{"compound": "GdAs", "space_group": "F-43m", "system": "Gd vacancy", "method": "ML-r²SCAN with HSE06 band edges", "remark": "further charges may be stable", "acceptor ionization energy (0/-1) [eV]": 0.58}
{"compound": "MgCd3Te4", "space_group": "I-42m", "system": "Li on Cd's site", "method": "ML-r²SCAN+rVV10 with HSE06 band edges", "remark": "further charges may be stable", "acceptor ionization energy (0/-1) [eV]": 0.11}
{"compound": "AgMg2GaTe4", "space_group": "I-42m", "system": "Ni on Mg's site", "method": "ML-DD-RSH-CAM", "remark": "further charges may be stable", "acceptor ionization energy (0/-1) [eV]": 1.84}
{"compound": "aluminium oxide", "space_group": "Pbcn", "system": "Be incorporated on the Al sublattice", "method": "ML-r²SCAN with HSE06 band edges", "remark": "further charges may be stable", "acceptor ionization energy (0/-1) [eV]": 2.00}
{"compound": "calcia", "space_group": "Fm3̄m", "system": "Na incorporated on the Ca sublattice", "method": "ML-r²SCAN with HSE06 band edges", "remark": "further charges may be stable", "acceptor ionization energy (0/-1) [eV]": 0.77}
{"compound": "Li2 Mg2 Si1 Te1", "space_group": "R3̄m", "system": "Li-on-Te antisite", "method": "ML-DD-RSH-CAM", "remark": "further charges may be stable", "acceptor ionization energy (0/-1) [eV]": 1.17}
{"compound": "Li3 Mn2 Pa1 Se6", "space_group": "C2/m", "system": "Se-on-Pa antisite", "method": "ML-HSE06", "remark": "further charges may be stable", "acceptor ionization energy (0/-1) [eV]": 1.06}
{"compound": "ordered Al₀.₁₂₅In₀.₈₇₅As₀.₃₇₅P₀.₆₂₅", "space_group": "Pna2₁", "system": "Ga incorporated on the P sublattice", "method": "ML-r²SCAN with HSE06 band edges", "remark": "further charges may be stable", "acceptor ionization energy (0/-1) [eV]": 0.46}
{"compound": "KHfS2F", "space_group": "P21/m", "system": "Al on Hf's site", "method": "ML-HSE06", "remark": "further charges may be stable", "acceptor ionization energy (0/-1) [eV]": 0.86}
{"compound": "barium titanium oxide", "space_group": "R3m", "system": "K incorporated on the Ba sublattice", "method": "ML-DD-RSH-CAM", "remark": "further charges may be stable", "acceptor ionization energy (0/-1) [eV]": 1.09}
{"compound": "Ba1 Ga4 O7", "space_group": "Pmn2₁", "system": "Zr incorporated on the Ga sublattice", "method": "ML-HSE06", "remark": "further charges may be stable", "acceptor ionization energy (0/-1) [eV]": 4.57}
{"compound": "lanthanum oxide fluoride", "space_group": "R3̄m", "system": "O vacancy", "method": "ML-HSE06", "remark": "further charges may be stable", "acceptor ionization energy (0/-1) [eV]": 5.31}
{"compound": "ordered In₀.₅Al₀.₅P", "space_group": "P4̄m2", "system": "Mg incorporated on the Al sublattice", "method": "ML-r²SCAN with HSE06 band edges", "remark": "further charges may be stable", "acceptor ionization energy (0/-1) [eV]": 0.05}
{"compound": "strontium nitride fluoride", "space_group": "Fd3̄m", "system": "C incorporated on the N sublattice", "method": "ML-DD-RSH-CAM", "remark": "further charges may be stable", "acceptor ionization energy (0/-1) [eV]": 2.70}
{"compound": "lutetium orthotantalate", "space_group": "C2/c", "system": "N incorporated on the O sublattice", "method": "ML-r²SCAN with HSE06 band edges", "remark": "further charges may be stable", "acceptor ionization energy (0/-1) [eV]": 1.89}
{"compound": "Bi1 Ga1 Ir2 S6", "space_group": "P2₁/m", "system": "Cl incorporated on the S sublattice", "method": "ML-DD-RSH-CAM", "remark": "further charges may be stable", "acceptor ionization energy (0/-1) [eV]": 1.43}